CaHf4Te5S12O8 in P21; ML-r²SCAN+rVV10; static ε$_r$ 15.6